Surrogate-model predictions

formula; method; ideal work of separation [J m⁻²]
Pr₂O₃(110) (Ia3̄)/GdScO₃(100) (Pnma) interface; estimated r2SCAN+rVV10; 1.7